Estimates only: a machine-learned model predicted what each named method would give, and no value below is a calculation or measurement. Some random noise has been added.

The surrogate HSE06 value of the association energy (energy released on pairing, with all species neutral) for one Cr atom in an interstitial position next to the Mg-on-Ge substitution in Ge is 1.9 eV.
The neutral complex binding energy obtained with surrogate HSE06 for the nearest-neighbour pair of Cu on a host lattice site and the Pd-on-Si substitution in Si (Fd-3m) is 0.9 eV.
The entry for substitutional Sc on the Si site and a single Cr interstitial on neighbouring sites in SiGe records the surrogate HSE06 binding energy (drop in energy from two distant neutral defects to one neutral pair) as 1.5 eV.
The surrogate HSE06 data give the neutral binding energy (referenced to the two isolated neutral defects, positive if pairing is favoured) for the 1NN complex of the Sb_Ge substitutional defect with one vanadium atom in an interstitial position in germanium as 0.3 eV.
Based on surrogate HSE06, the binding energy (energy released when two neutral defects form a neutral pair) for Cl occupying one Ge site in the first coordination shell of Cu at a site normally held by Ge in Ge (Fd-3m) is estimated at 1.8 eV.
Based on surrogate HSE06, the binding energy (energy released when two neutral defects form a neutral pair) for Ga substituting for Ge next to the Zn-on-Ge substitution in Ge is estimated at 0.0 eV.
Entry for a complex of one vacancy and one Al and one Sn on adjoining lattice sites in Si (Fd-3m) (remark: all defects neutral): surrogate HSE06 cumulative binding energy = 2.1 eV.
The predicted total vacancy-dopant binding energy for the vacancy-centred Bi3CV cluster in Ge (remark: all defects neutral), using surrogate HSE06, is 5.0 eV.
Surrogate HSE06 neutral binding energy (referenced to the two isolated neutral defects, positive if pairing is favoured) for Ge with a substitutional Sn atom sitting right next to the H_Ge substitutional defect: 0.5 eV.
In surrogate HSE06, the pair stabilization energy (energy saved by combining two neutral defects into a neutral complex) associated with SiGe, ordered as zinc blende (the real alloy is random) with As occupying one Si site sitting right next to a single Br atom replacing Si is 0.8 eV.
Note that the surrogate HSE06 neutral-state binding energy for interstitial vanadium as a nearest neighbour of substitutional Zn on the Ge site in SiGe, ordered as zinc blende (the real alloy is random) is about 1.8 eV.
For a complex of the N-on-Ge substitution and the La-on-Si substitution at nearest-neighbour separation in SiGe, ordered as zinc blende (the real alloy is random), surrogate HSE06 gives the defect binding energy (pair and separate parts all uncharged, positive means bound) as about 3.9 eV.
The surrogate HSE06 functional places the complex binding energy (sum of the two neutral formation energies minus that of the neutral pair) for an extra Na atom between lattice sites adjacent to Al at an interstitial site in SiGe at 1.1 eV.
Our surrogate HSE06 estimate of the neutral-pair binding energy (positive when the pair is more stable than its separate neutral parts) for a pair of adjacent defects in SiGe comprising the Sr_Ge substitutional defect and Br at a site normally held by Si is 3.29 eV.
Our surrogate HSE06 estimate of the attachment energy (one extra neutral interstitial joining a neutral cluster, positive if bound) for the defect in germanium made by adding an extra Ni atom between lattice sites to a dopant-vacancy complex of composition Te2V is 2.2 eV.
The surrogate HSE06 result for the defect-pair binding energy (all species neutral, positive for attraction) of substitutional Mn on the Ge site as a nearest neighbour of one Ru atom in an interstitial position in SiGe, ordered as zinc blende (the real alloy is random) is 2.03 eV.
